Estimated by a model fitted to DFT

ML-r2SCAN+rVV10 predicts that Cu(110) [Fm-3m] on WN(0001) [P-6m2] has a work of separation of 4.46 J/m². ML-r2SCAN+rVV10 predicts that I41md TaAs(001) on Pca21 HfO2(100) (remark: this method failed a lab check: work of separation) has a work of separation of 1.2 J/m². ML-r2SCAN+rVV10 predicts that ScGe(001) [Cmcm] on Sb(0001) [R-3m] has a work of separation of 0.83 J/m². ML-r2SCAN+rVV10 gives Pm(0001) [P6<sub>3</sub>/mmc] on Pd<sub>4</sub>Se(001) [P-42<sub>1</sub>c] a work of separation of 3.97 J/m². ML-r2SCAN+rVV10 gives YH<sub>2</sub>(111) [Fm-3m] on YbHg(110) [Pm-3m] a work of separation of 1.51 J/m². ML-r2SCAN+rVV10 gives Re(10-11) [P6<sub>3</sub>/mmc] on RbHoS<sub>2</sub>(10-11) [R-3m] (remark: this method failed a lab check: work of separation) a work of separation of 1.48 J/m². ML-r2SCAN+rVV10 gives BaAl<sub>2</sub>O<sub>4</sub>(0001) [P6<sub>3</sub>22] on SrGeTeO<sub>6</sub>(0001) [P312] a work of separation of 1.43 J/m². ML-r2SCAN+rVV10 gives MgB<sub>2</sub>(10-11) [P6/mmm] on BaPd(010) [Cmcm] a work of separation of 1.23 J/m². ML-r2SCAN+rVV10 predicts that Be(10-11) [P6<sub>3</sub>/mmc] on NaCl(100) [Fm-3m] (remark: this method failed a lab check: work of separation) has a work of separation of 0.34 J/m². ML-r2SCAN+rVV10 predicts that Nb<sub>3</sub>Te(111) [Pm-3n] on Sb<sub>2</sub>Te<sub>3</sub>(0001) [R-3m] (remark: this method failed a lab check: work of separation) has a work of separation of 2.29 J/m². ML-r2SCAN+rVV10 gives CoPt(100) [P4/mmm] on MoTe<sub>2</sub>(001) [P2<sub>1</sub>/m] a work of separation of 1.48 J/m². ML-r2SCAN+rVV10 predicts that LiI(110) [Fm-3m] on BaMoO<sub>4</sub>(101) [I4<sub>1</sub>/a] has a work of separation of 0.42 J/m². ML-r2SCAN+rVV10 gives HfRu(110) [Pm-3m] on AgAlSe<sub>2</sub>(101) [I-42d] (remark: this method failed a lab check: work of separation) a work of separation of 1.97 J/m². ML-r2SCAN+rVV10 gives YZn(100) [Pm-3m] on BeAl<sub>2</sub>O<sub>4</sub>(100) [Pnma] (remark: this method failed a lab check: work of separation) a work of separation of 2.23 J/m². ML-r2SCAN+rVV10 gives P63/mmc TaS2(0001) on Pm-3m Pd3Sn(111) a work of separation of 1.36 J/m². ML-r2SCAN+rVV10 gives the interface between Li(110) and Ta<sub>2</sub>C(01−12) (anti-CdI2 structure) (remark: this method has passed no lab check, and failed one on pairs that react) a work of separation of 2.26 J/m². ML-r2SCAN+rVV10 predicts that the interface between TiAl(101) and ReO<sub>3</sub>(110) (rhenium trioxide structure) (remark: this method has passed no lab check, and failed one on pairs that react) has a work of separation of 2.76 J/m². ML-r2SCAN+rVV10 predicts that PrMg(110) [Pm-3m] on MgI<sub>2</sub>(01-11) [P-3m1] (remark: this method failed a lab check: work of separation) has a work of separation of 0.68 J/m². ML-r2SCAN+rVV10 predicts that Zr(0001) [P6<sub>3</sub>/mmc] on W(100) [Im-3m] has a work of separation of 5.41 J/m². ML-r2SCAN+rVV10 gives Ni<sub>2</sub>Si(100) [Pnma] on IrSi(011) [Pnma] a work of separation of 3.39 J/m². ML-r2SCAN+rVV10 gives ThNiSn(110) [F-43m] on Ag<sub>2</sub>MoO<sub>4</sub>(110) [Fd-3m] a work of separation of 2.36 J/m². ML-r2SCAN+rVV10 gives P-31m Ta2N(11-2-1) on I41/amd CaCrO4(101) (remark: this method failed a lab check: work of separation) a work of separation of 2.57 J/m². ML-r2SCAN+rVV10 predicts that YCu<sub>5</sub>(10-10) [P6/mmm] on Co<sub>2</sub>B(101) [I4/mcm] has a work of separation of 3.55 J/m². ML-r2SCAN+rVV10 gives Cu<sub>3</sub>Sn(100) [Pmmn] on CoPt(101) [P4/mmm] a work of separation of 3.4 J/m².